| Compound | Space group | Method | Remark | Predicted SOC-corrected minimum direct gap [eV] |
|---|---|---|---|---|
| Cs$_3$SbO$_4$ | Pnma | ML-r2SCAN+rVV10 | - | 3.62 |
| AlGa$_3$As$_4$S$_{12}$ | P1 | ML-r2SCAN+rVV10 | - | 2.32 |
| Sb2TeO2 | R3m | ML-HSE06 | - | 1.14 |
| C9H14O3 | P-1 | ML-r2SCAN | - | 4.99 |
| C$_{10}$H$_8$Cu$_3$I$_3$Sb$_2$S | P$\bar{1}$ | ML-HSE06 | - | 2.08 |
| PbHfCO$_5$ | C2/c | ML-r2SCAN | - | 3.75 |
| K$_6$Sn$_2$Se$_7$ | P2$_1$2$_1$2$_1$ | ML-r2SCAN+rVV10 | - | 2.02 |
| germanium(II) oxide | Cmce | ML-r2SCAN+rVV10 | - | 2.16 |
| Zn2Sn2AsP3 | C2 | ML-r2SCAN+rVV10 | - | 0.93 |
| K$_3$TeO$_4$F | P$\bar{4}$3m | ML-r2SCAN | - | 3.76 |
| TaTlCuBr$_3$ | P2$_1$/m | ML-HSE06 | - | 1.43 |
| Co$_2$MgO$_4$ | I4$_1$/a | ML-GW (G0W0@r2SCAN) | - | 2.43 |
| AgBSeS | Cc | ML-GW (G0W0@r2SCAN) | - | 2.80 |
| GaTiSbO6 | P42nm | ML-HSE06 | - | 3.48 |
| yttrium disulfide | C2/m | ML-GW (G0W0@r2SCAN) | - | 3.48 |
| NaSr$_3$TaO$_6$ | R$\bar{3}$c | ML-r2SCAN | - | 4.45 |
| Nd$_2$Mo$_2$O$_9$ | P2$_1$/c | ML-r2SCAN | 4f levels left out | 3.48 |
| NdAc$_7$O$_8$Te$_4$ | P2$_1$/m | ML-r2SCAN | 4f levels left out | 2.09 |
| RbAg7Se4Cl24 | Cc | ML-HSE06 | - | 2.98 |
| MgBeSiO$_4$ | Cmcm | ML-r2SCAN | - | 6.03 |
| K$_2$TaAsO$_5$ | I4mm | ML-r2SCAN+rVV10 | - | 3.36 |
| In8AlAs9 | I-4m2 | ML-r2SCAN+rVV10 | - | 0.20 |
| CaZnSnF$_6$ | P312 | ML-r2SCAN | - | 4.21 |
| CaBiGaSc2O7 | Cmm2 | ML-HSE06 | - | 3.95 |